Cmc21 Rb2Se3(010) on R-3m KErS2(0001) | ML-r2SCAN+rVV10 with HSE06 band edges (remark: 4f levels left out) | valence band offset of Rb2Se3 with respect to KErS2: 0.06 eV
R-3 CrGeTe3 (0001)/Fd-3m Si (110) junction, coincidence cell 2 | ML-r2SCAN+rVV10 with HSE06 band edges | valence band offset of CrGeTe3 with respect to Si: 0.16 eV
P-4m2 AlInP2(001) [zincblende (100)] on F-43m GaAs(110) | ML-r2SCAN+rVV10 with HSE06 band edges | valence band offset of AlInP2 with respect to GaAs: -0.63 eV
Pnma YAlO3 (001)/F-43m ZnTe (110) junction | ML-r2SCAN+rVV10 with HSE06 band edges | valence band offset of YAlO3 with respect to ZnTe: -2.93 eV
Fm-3m Li2O (111)/F-43m InP (110) junction, coincidence cell 2 | ML-r2SCAN+rVV10 with HSE06 band edges | valence band offset of Li2O with respect to InP: -0.93 eV
Cmcm MgTi2O5 (110)/Fm-3m NaCl (110) junction | ML-r2SCAN+rVV10 with HSE06 band edges | valence band offset of MgTi2O5 with respect to NaCl: 0.15 eV
C2/c SrGeO3 (10-1)/Pnma YCuS2 (100) junction | ML-r2SCAN+rVV10 with HSE06 band edges | valence band offset of SrGeO3 with respect to YCuS2: -2.96 eV
Fd-3m La2Hf2O7 (110)/P-3m1 BaMg2Bi2 (0001) junction | ML-r2SCAN+rVV10 with HSE06 band edges | valence band offset of La2Hf2O7 with respect to BaMg2Bi2: -4.16 eV
Pm-3m Ca3SnO (110)/Cmcm Gd3NbO7 (100) junction, coincidence cell 2 | ML-r2SCAN+rVV10 with HSE06 band edges (remark: 4f levels left out) | valence band offset of Ca3SnO with respect to Gd3NbO7: 4.40 eV
P-3m1 Ho2O2Se(0001) on I41/amd ZrSiO4(100) | ML-r2SCAN+rVV10 with HSE06 band edges (remark: 4f levels left out) | valence band offset of Ho2O2Se with respect to ZrSiO4: 3.22 eV
P63/mmc CaIn2P2 (0001)/I4/mmm Na2HgO2 (001) junction, coincidence cell 2 | ML-r2SCAN+rVV10 with HSE06 band edges | valence band offset of CaIn2P2 with respect to Na2HgO2: 1.98 eV
F-43m InSb (110)/P3121 GeO2 (10-10) junction | ML-r2SCAN+rVV10 with HSE06 band edges | valence band offset of InSb with respect to GeO2: 3.59 eV
I4/mmm Sr3Ti2O7 (001)/R-3m CaGa2As2 (11-20) junction | ML-r2SCAN+rVV10 with HSE06 band edges | valence band offset of Sr3Ti2O7 with respect to CaGa2As2: -3.83 eV
I-4 Cu2ZnSnS4 (100)/Imma Zn2SnO4 (010) [spinel (110)] junction | ML-r2SCAN+rVV10 with HSE06 band edges | valence band offset of Cu2ZnSnS4 with respect to Zn2SnO4: 1.92 eV
Fm-3m Rb2PbCl6 (111)/I-42d CuBS2 (103) junction | ML-r2SCAN+rVV10 with HSE06 band edges | valence band offset of Rb2PbCl6 with respect to CuBS2: -1.54 eV
F-43m AlP (110)/Cmcm BaPdS2 (010) junction | ML-r2SCAN+rVV10 with HSE06 band edges | valence band offset of AlP with respect to BaPdS2: 0.07 eV
Fm-3m LiH (100)/Ia-3 In2O3 (110) junction | ML-r2SCAN+rVV10 with HSE06 band edges | valence band offset of LiH with respect to In2O3: 1.37 eV
P21/c Ca3WO6(001) on I41/amd BaCu2O2(001) | ML-r2SCAN+rVV10 with HSE06 band edges | valence band offset of Ca3WO6 with respect to BaCu2O2: -1.84 eV
I-42d ZnSnAs2(100) on C2/m AlWO4(20-1) | ML-r2SCAN+rVV10 with HSE06 band edges | valence band offset of ZnSnAs2 with respect to AlWO4: 1.79 eV
I-43d Sc4C3 (100)/F-43m GaAs (111)B junction | ML-r2SCAN+rVV10 with HSE06 band edges | valence band offset of Sc4C3 with respect to GaAs: 0.44 eV
Fm-3m SrF2 (111)/F-43m CdSe (110) junction | ML-r2SCAN+rVV10 with HSE06 band edges | valence band offset of SrF2 with respect to CdSe: -4.00 eV
P-3m1 MgI2 (0001)/R-3m BaNiF6 (11-20) junction | ML-r2SCAN+rVV10 with HSE06 band edges | valence band offset of MgI2 with respect to BaNiF6: 3.18 eV
R-3m KTbS2 (10-14)/F-43m ZnTe (110) junction | ML-r2SCAN+rVV10 with HSE06 band edges (remark: 4f levels left out) | valence band offset of KTbS2 with respect to ZnTe: -1.16 eV
R-3m CdCN2(11-20) on P42/mnm MgF2(110) | ML-r2SCAN+rVV10 with HSE06 band edges | valence band offset of CdCN2 with respect to MgF2: 4.79 eV